- Ca4Zr7ScRh12 [R3]: ML-DFT (r2SCAN) B_0 127 GPa
- F-43m BAs (110) covered by Cmcm NiB (110): ML-r²SCAN+rVV10 with HSE06 band edges (remark: this method failed a lab check) electron injection barrier 1.43 eV
- Rb6SiGe2Se9 [Cmc21]: ML-r²SCAN+rVV10 shear modulus of elasticity 9.1 GPa
- amorphous Ge20Te51Se29: ML-r²SCAN+rVV10 (remark: a learned potential made the glass) gravimetric density 5.01 g/cc
- β-Ga2O3 (100) with an Y3Au2 overlayer: ML-DFT (r2SCAN) interfacial energy -4.85 J m⁻²
- AlP (110) with a ScP overlayer: ML-r²SCAN with HSE06 band edges (remark: this method failed a lab check) electron injection barrier 0.81 eV
- amorphous indium phosphorus tin oxide (P/(In+P+Sn) = 0.24, Sn/(In+P+Sn) = 0.22): ML-r²SCAN with HSE06's shift (remark: a learned potential made the glass; this method failed a lab check) estimated band gap energy by the Tauc method 2.97 eV
- MgRu2Y4Zn [#166]: ML-DFT (r2SCAN) B_0 84 GPa
- amorphous tin zinc zirconium oxide (Zn/(Sn+Zn+Zr) = 0.25, Zr/(Sn+Zn+Zr) = 0.21): ML-r²SCAN+rVV10 (remark: a learned potential made the glass) gravimetric density 6.16 g/cc
- amorphous Al62Co20Si18 oxide: ML-r²SCAN+rVV10 (remark: a learned potential made the glass) Young's modulus E 127 GPa
- amorphous tantalum scandium oxide (Sc/(Ta+Sc) = 0.32): ML-DFT (r2SCAN) (remark: a learned potential made the glass) total dielectric constant (electronic + ionic) 19.2
- monolayer antimonene/Ir (111): ML-r²SCAN+rVV10 with HSE06 band edges (remark: this method failed a lab check) electron injection barrier 0.98 eV
- K2Se4TiZn [#121]: ML-hybrid DFT (HSE06) estimated band gap 2.60 eV
- Pt (001)/Mo2N (101) (anti-anatase structure): ML-r²SCAN+rVV10 (remark: this method failed a lab check) work of separation (WoS) 4.12 J m⁻²
- (001)-oriented Br5Ge2Rb surface [#85], from the bulk band edges: ML-r²SCAN+rVV10 ionization energy 5.95 eV
- RhP2O7 [P-3]: ML-r²SCAN+U shear modulus of elasticity 44.3 GPa
- Ge (001) with a VN overlayer: ML-r²SCAN with HSE06 band edges (remark: this method failed a lab check) electron injection barrier 0.74 eV
- amorphous bismuth zinc boron silicon oxide (Zn/(Bi+Zn+B+Si) = 0.09, B/(Bi+Zn+B+Si) = 0.09, Si/(Bi+Zn+B+Si) = 0.08): ML-DFT (r2SCAN) (remark: a learned potential made the glass) total dielectric constant (electronic + ionic) 22.7
- monolayer GaS/TiSe2: ML-r²SCAN+rVV10 unrelaxed work of separation W_sep 0.25 J m⁻²
- F6Li2Pt [#164], F self-interstitial (F(i)): ML-hybrid DFT (HSE06) (remark: further charges may be stable) E(0/+) - E_VBM 0.70 eV
- C3H7BrN6 [C2/m]: ML-r²SCAN+rVV10 CBM effective mass 4.6 m_e
- Co2CuSi2 [#127]: ML-DFT (r2SCAN) estimated band gap 0.00 eV
- (110)-oriented NbTa4W4 surface [#139]: ML-DFT (r2SCAN) γ_surf 2.94 J m⁻²
- AcAl2 [#191], neutral vacancy on the Al sublattice (V(Al)), Al-rich: ML-DFT (r2SCAN) ΔE_f 1.82 eV